monolayer SnS2 on Pd(100) by ML-r²SCAN+rVV10 → unrelaxed separation energy per unit area 2.22 J/m^2
1L WSSe (Se side down) on a Ti<sub>2</sub>CCl<sub>2</sub> electrode by ML-r²SCAN+rVV10 → unrelaxed separation energy per unit area 0.29 J/m^2
1L MoSSe (Se side down) on a Nb (100) electrode by ML-r²SCAN+rVV10 → unrelaxed separation energy per unit area 2.10 J/m^2
monolayer ZrS3 on Cu(110) by ML-r²SCAN+rVV10 → unrelaxed separation energy per unit area 1.98 J/m^2
1L h-BN on a Ni (100) electrode by ML-r²SCAN+rVV10 → unrelaxed separation energy per unit area 0.83 J/m^2
monolayer SnO on Pt(110) by ML-r²SCAN+rVV10 → unrelaxed separation energy per unit area 2.98 J/m^2
1L phosphorene on a Ta<sub>2</sub>Se electrode by ML-r²SCAN+rVV10 → unrelaxed separation energy per unit area 0.35 J/m^2
monolayer MoSi2N4 on Sn(101) by ML-r²SCAN+rVV10 → unrelaxed separation energy per unit area 0.29 J/m^2
1L BiOI on a Ca<sub>2</sub>N electrode by ML-r²SCAN+rVV10 → unrelaxed separation energy per unit area 1.36 J/m^2
1L GeS on a Nb<sub>2</sub>CS<sub>2</sub> electrode by ML-r²SCAN+rVV10 → unrelaxed separation energy per unit area 0.35 J/m^2
1L MoSSe (Se side down) on a HfSiS electrode by ML-r²SCAN+rVV10 → unrelaxed separation energy per unit area 0.30 J/m^2
1L Bi<sub>2</sub>Te<sub>3</sub> on a HfSiS electrode by ML-r²SCAN+rVV10 → unrelaxed separation energy per unit area 0.30 J/m^2
1L arsenene on a Pt (111) electrode by ML-r²SCAN+rVV10 → unrelaxed separation energy per unit area 1.91 J/m^2
monolayer GeSe on Pd(100) by ML-r²SCAN+rVV10 → unrelaxed separation energy per unit area 2.93 J/m^2
1L Bi<sub>2</sub>Te<sub>3</sub> on a Cd (0001) electrode by ML-r²SCAN+rVV10 → unrelaxed separation energy per unit area 0.47 J/m^2
1L PdS<sub>2</sub> on a Td-MoTe<sub>2</sub> electrode by ML-r²SCAN+rVV10 → unrelaxed separation energy per unit area 0.28 J/m^2
1L SnSe on an Al (110) electrode by ML-r²SCAN+rVV10 → unrelaxed separation energy per unit area 1.04 J/m^2
monolayer MoSi2N4 on CuZn(110) by ML-r²SCAN+rVV10 → unrelaxed separation energy per unit area 0.36 J/m^2
monolayer GaS on ZrC(100) by ML-r²SCAN+rVV10 → unrelaxed separation energy per unit area 0.50 J/m^2
1L WSSe (S side down) on a Mg (0001) electrode by ML-r²SCAN+rVV10 → unrelaxed separation energy per unit area 0.53 J/m^2
1L MoSSe (S side down) on an In (101) electrode by ML-r²SCAN+rVV10 → unrelaxed separation energy per unit area 0.49 J/m^2
1L SnO on a Zn (0001) electrode by ML-r²SCAN+rVV10 → unrelaxed separation energy per unit area 0.40 J/m^2
1L Sb<sub>2</sub>Te<sub>3</sub> on a Re (0001) electrode by ML-r²SCAN+rVV10 → unrelaxed separation energy per unit area 1.78 J/m^2
1L SnS<sub>2</sub> on a MoSi<sub>2</sub> (110) electrode by ML-r²SCAN+rVV10 → unrelaxed separation energy per unit area 2.64 J/m^2
monolayer GaTe on In(101) by ML-r²SCAN+rVV10 → unrelaxed separation energy per unit area 0.34 J/m^2
monolayer α-In2Se3 (octahedral In down) on Ni(111) by ML-r²SCAN+rVV10 → unrelaxed separation energy per unit area 1.91 J/m^2
1L MoSi<sub>2</sub>N<sub>4</sub> on a TaS<sub>2</sub> electrode by ML-r²SCAN+rVV10 → unrelaxed separation energy per unit area 0.32 J/m^2
monolayer MoSSe (S side down) on Ru(11-20) by ML-r²SCAN+rVV10 → unrelaxed separation energy per unit area 2.34 J/m^2
monolayer Bi2Te3 on VSe2 by ML-r²SCAN+rVV10 → unrelaxed separation energy per unit area 0.27 J/m^2
1L PtSe<sub>2</sub> on an Ag (100) electrode by ML-r²SCAN+rVV10 → unrelaxed separation energy per unit area 0.91 J/m^2
monolayer MoSi2N4 on NiTe2 by ML-r²SCAN+rVV10 → unrelaxed separation energy per unit area 0.29 J/m^2
1L ZrSe<sub>2</sub> on a ZrSiTe electrode by ML-r²SCAN+rVV10 → unrelaxed separation energy per unit area 0.27 J/m^2